{"compound": "Ba4MnN4", "space_group": "#82", "method": "ML-DFT-HSE06", "predicted bandgap [eV]": 0.21}
{"compound": "Sc21AlCu37", "space_group": "P4mm", "method": "ML-DFT-r2SCAN", "predicted bandgap [eV]": 0.00}
{"compound": "SiAs2Se5(1 0 2) surface", "space_group": "#14", "method": "ML-DFT-r2SCAN", "r²SCAN adsorption energy of O [eV]": 1.19}
{"compound": "Bi4TeO5", "space_group": "#12", "method": "ML-DFT-r2SCAN", "ion-clamped dielectric constant": 10.5}